Values estimated by a neural network for possibly hypothetical materials (not first-principles results):

Crystal & Symmetry & System & Method & Ionization energy [eV] \\
\hline
Ba2Sr4Si3O12 & P1 & (001) surface, from the bulk band edges & ML-r²SCAN+U & 4.34 \\
thallium monochloride (TlCl) & Cmcm & (041) surface, from the bulk band edges & ML-r²SCAN+rVV10 & 5.80 \\
Cl$_3$H$_3$NiO(101) & Pnma & from the bulk band edges & ML-r²SCAN+rVV10 & 7.33 \\
BBe$_9$NO$_9$(100) & Pmm2 & from the bulk band edges & ML-HSE & 7.28 \\